Estimates for ideal, clean interfaces

compound & functional & remark & work per unit area to separate the interface into two free surfaces [J m-2] \\
\hline
Pt(100)/YAg(100) & ML-estimated r2SCAN+rVV10 & - & 5.3 \\
Pm-3n Mo3Si(110) on Pm-3m YbPd(110) & ML-estimated r2SCAN+rVV10 & - & 3 \\
Rh(111)/RbTbSe2(10-14) & ML-estimated r2SCAN+rVV10 & this method failed a lab check: work of separation & 1.5 \\
ScSe(100)/ZrIr3(100) & ML-estimated r2SCAN+rVV10 & - & 3.3 \\
Mo(110)/BaBiO3(010) & ML-estimated r2SCAN+rVV10 & this method failed a lab check: work of separation & 3.4 \\
MoGe2(100)/CrI3(0001) & ML-estimated r2SCAN+rVV10 & this method failed a lab check: work of separation & 0.4 \\
Ti3AlC(111)/NbRu(111) & ML-estimated r2SCAN+rVV10 & - & 4.7 \\
PtIn2(110)/Cu2SnS3(010) & ML-estimated r2SCAN+rVV10 & this method failed a lab check: work of separation & 1.2 \\
Ta5N6(0001)/ZnSiO3(100) & ML-estimated r2SCAN+rVV10 & this method failed a lab check: work of separation & 3.6 \\
In(101)/VB(010) & ML-estimated r2SCAN+rVV10 & - & 3.1 \\
Pm-3m Ba3SnO(110) on F-43m SiGe(110) & ML-estimated r2SCAN+rVV10 & this method failed a lab check: work of separation & 1.5 \\
P-31m Ta2N(0001) on F-43m BN(111)A & ML-estimated r2SCAN+rVV10 & this method failed a lab check: work of separation & 5 \\